Estimated by a model fitted to DFT

When the N_O substitutional defect as a nearest neighbour of N on the O sublattice in HfO2 (space group Pca21) is calculated with estimated HSE06, the complex binding energy for total charge +1 is 2.31 eV.
When an interstitial vanadium atom adjacent to an interstitial O atom in Si is calculated with estimated HSE, the pairing energy (energy released on pairing) for Fermi energy at mid-gap is 0.79 eV.